Estimated by a model fitted to DFT

Calculations on Te on O's site next to Ti on Y's site in cubic Y2O3 [Ia-3] with ML-HSE06 (remark: shallow levels aren't counted) yield a transition level (+3/+1) below Ec of 4.21 eV.
Calculations on As on N's site next to interstitial Co in wurtzite GaN [P63mc] with ML-estimated HSE06 (remark: shallow levels aren't counted) yield a triple donor level (+3/+2) below Ec of 2.76 eV.